Estimates from a network trained on simulations for materials that may not exist (not calculations).

When RaSrZrTiN4 [P-4, No. 81] is calculated with ML-GW (G₀W₀@r2SCAN), the predicted energy gap is 2.9 eV.
When K2TaSbO6 [R3, No. 146] is calculated with ML-HSE06 hybrid DFT, the predicted energy gap is 4.7 eV.
We ran ML-HSE06 hybrid DFT on Mg3TiVN5 [P21] and found that its predicted energy gap is 3.1 eV.
When Ag3MnBr2H6 [C2/m, No. 12] is calculated with ML-HSE06 hybrid DFT, the predicted energy gap is 0.0 eV.
When Cs3FeI3Cl2F [Pc] is calculated with ML-HSE06 hybrid DFT, the predicted energy gap is 2.3 eV.
We ran ML-HSE06 hybrid DFT on KBaSb [P4/nmm] and found that its predicted energy gap is 1.5 eV.
We ran ML-HSE06 hybrid DFT on Na3Ca2US6 [C2/m, No. 12] and found that its predicted energy gap is 2.9 eV.
When K4TcF6 [R-3c, No. 167] is calculated with ML-HSE06 hybrid DFT, the predicted energy gap is 4.0 eV.
When Li3MnH5 [I4/mcm] is calculated with ML-HSE06 hybrid DFT, the predicted energy gap is 3.2 eV.
We ran ML-HSE06 hybrid DFT on Ga2Te2S [Cc, No. 9] and found that its predicted energy gap is 2.0 eV.
When Fe6O(SeO3)2 [R-3m] is calculated with ML-HSE06 hybrid DFT, the predicted energy gap is 1.2 eV.
We ran ML-DD-r2SCANH with spin-orbit coupling on CaPb3Se4 [P4/n, No. 85] and found that its predicted energy gap is 1.2 eV.
When Tl2Sn3F8 [C2/m] is calculated with ML-HSE06 hybrid DFT, the predicted energy gap is 3.8 eV.
We ran ML-HSE06 hybrid DFT on Sr2NCl [R-3m, No. 166] and found that its predicted energy gap is 2.9 eV.
When TiSn2V2S6 [C2/m, No. 12] is calculated with ML-HSE06 hybrid DFT, the predicted energy gap is 0.1 eV.
When Ga2AlAsSe3 [Cm, No. 8] is calculated with ML-G0W0 with spin-orbit coupling, the predicted energy gap is 1.8 eV.
We ran ML-HSE06 hybrid DFT on Na3BeZn2P3 [Cmcm, No. 63] and found that its predicted energy gap is 1.9 eV.
We ran ML-HSE06 hybrid DFT on La4UAg5Ru2Cl13 [Cmmm, No. 65] and found that its predicted energy gap is 0.2 eV.
We ran ML-HSE06 hybrid DFT on NaYGeBr4 [Imma, No. 74] and found that its predicted energy gap is 2.6 eV.
We ran ML-HSE06 hybrid DFT on Sr2Au2Al [P-4, No. 81] and found that its predicted energy gap is 0.0 eV.
When KRaCoH6 [F-43m, No. 216] is calculated with ML-HSE06 hybrid DFT, the predicted energy gap is 4.2 eV.
When Sr3Fe2SeO9 [C2/m] is calculated with ML-HSE06 hybrid DFT, the predicted energy gap is 2.6 eV.
We ran ML-HSE06 hybrid DFT on SrMg7O8 [Fm-3m, No. 225] and found that its predicted energy gap is 5.3 eV.
We ran ML-HSE06 hybrid DFT on Y4GeSbSe2 [P2/m, No. 10] and found that its predicted energy gap is 0.0 eV.